# Output of a DFT surrogate for real and hypothetical materials

formula	symmetry	system	functional	remark	result
MgF<sub>2</sub> (100) (P4<sub>2</sub>/mnm) deposited on Ca<sub>2</sub>SnO<sub>4</sub> (101) (Pbam), fit 2	-	-	ML-r²SCAN+rVV10	this method failed a lab check	work of separation 0.94 J m-2
monoclinic Gd<sub>6</sub>CuNi<sub>9</sub>IrPd<sub>3</sub>	P2/m	-	ML-r2SCAN	-	bulk modulus 125 GPa
orthorhombic LaPa<sub>3</sub>BeN<sub>5</sub>	Cmcm	(0 2 1) face	ML-r2SCAN	-	work function Φ 2.56 eV
tetragonal Li<sub>2</sub>PbTeO<sub>6</sub>	I-4m2	-	ML-r²SCAN+rVV10	-	CBM effective mass 0.43 m₀
hexagonal LaPt<sub>2</sub>	P6<sub>3</sub>/mmc	platinum–lanthanum anti-site defect pair, charge: 0	ML-r2SCAN	-	close anti-site pair energy 3.86 eV
Ga (010)–1L-α-In<sub>2</sub>Se<sub>3</sub> (tetrahedral In down) interface	-	-	ML-r²SCAN+rVV10 with HSE06 band edges	this method failed a lab check	Φ<sub>Bn</sub> 0.32 eV
monoclinic Mn<sub>7</sub>Pb<sub>3</sub>O<sub>20</sub>	Cm	-	ML-r2SCAN	-	estimated band gap 1.37 eV
β-AlGaO<sub>3</sub>–β-(In<sub>x</sub>Ga<sub>1−x</sub>)<sub>2</sub>O<sub>3</sub> (x = 0.125) heterointerface, (010) orientation, at the in-plane lattice constant of β-Al<sub>0.25</sub>Ga<sub>1.75</sub>O<sub>3</sub>	-	-	an ML model of a dielectric-dependent hybrid with spin–orbit coupling	this method failed a lab check	E<sub>v</sub>(β-AlGaO<sub>3</sub>) - E<sub>v</sub>(β-In<sub>0.25</sub>Ga<sub>1.75</sub>O<sub>3</sub>) 0.02 eV
Pm-3m LaMg(110) on Amm2 KNbO3(010)	-	-	ML-r²SCAN+rVV10	this method failed a lab check	work of separation 2.43 J m-2
tetragonal CoPt<sub>9</sub>Mo<sub>2</sub>	P4/mmm	-	ML-r2SCAN	-	estimated band gap 0.00 eV
amorphous Te52Sb17Se31	-	-	ML-r2SCAN	a learned potential made the glass	static dielectric constant ε<sub>0</sub> 34.8
rhombohedral K<sub>3</sub>Pt<sub>10</sub>Si<sub>5</sub>	R32	-	ML-r2SCAN	-	G 38.8 GPa